Learned estimates of DFT results (not calculations)

According to ML-RPBE, CeGeO(023) [Cmcm, no. 63] has a DFT (RPBE) adsorption energy for N* of 0.07 eV.
According to an ML model of a learned potential, amorphous SiSrOxNy (Si:Sr = 90:10, O:N = 77:23) has a mass density (ρ) of 2.69 g cm⁻³.